Sr5La35Al4Si28(10-1) slab (P2_1/m, #11)
functional: ML-r²SCAN
work function: 2.8 eV

ZrFe2B4(112) slab (Immm, #71)
functional: ML-r²SCAN
work function: 4.4 eV